# Approximate values from a learned model for possibly hypothetical materials (not calculations)

[ML-r2SCAN with HSE06 band edges] NiSi in contact with AlGaN2(10-10) (remark: this method failed a lab check): electron barrier = 1.6 eV
[ML-r2SCAN with HSE06 band edges] W2B in contact with ZnO(0001) (remark: this method failed a lab check): electron barrier = -0.6 eV
[ML-r2SCAN with HSE06 band edges] ScCo in contact with β-Ga2O3(100) (remark: this method failed a lab check): electron barrier = 0.0 eV
[ML-r2SCAN with HSE06 band edges] HfRh in contact with InGaP2(001) (remark: this method failed a lab check): electron barrier = 0.7 eV
[ML-r2SCAN with HSE06 band edges] Ni4B3 in contact with Si(001) (remark: this method failed a lab check): electron barrier = 0.5 eV
[ML-r2SCAN with HSE06 band edges] IrSn in contact with InGaAs2(001) (remark: this method failed a lab check): electron barrier = 0.0 eV
[ML-r2SCAN with HSE06 band edges] RhTe in contact with Si(001), with Ga segregation (remark: this method failed a lab check): electron barrier = 0.6 eV
[ML-r2SCAN with HSE06 band edges] ScGe in contact with InAlAs2(001) (remark: this method failed a lab check): electron barrier = 0.3 eV
[ML-r2SCAN with HSE06 band edges] CoSi on AlGaN2(10-10) (remark: this method failed a lab check): electron barrier = 1.6 eV
[ML-r2SCAN with HSE06 band edges] Ni4B3 in contact with CdSe(000-1) (remark: this method failed a lab check): electron barrier = 0.1 eV
[ML-r2SCAN with HSE06 band edges] LaNi3 in contact with InGaAs2(110) (remark: this method failed a lab check): electron barrier = -0.2 eV
[ML-r2SCAN with HSE06 band edges] YRh5 in contact with SiGe(110) (remark: this method failed a lab check): electron barrier = 0.7 eV
[ML-r2SCAN with HSE06 band edges] YNi5 on AlN(10-10) (remark: this method failed a lab check): electron barrier = 2.9 eV
[ML-r2SCAN with HSE06 band edges] MgB2 on AlGaN2(0001) (remark: this method failed a lab check): electron barrier = 1.6 eV
[ML-r2SCAN with HSE06 band edges] ZrZn2 in contact with AlGaAs2(001) (remark: this method failed a lab check): electron barrier = 0.8 eV
[ML-r2SCAN with HSE06 band edges] YCu5 in contact with SiGe(110) (remark: this method failed a lab check): electron barrier = 0.6 eV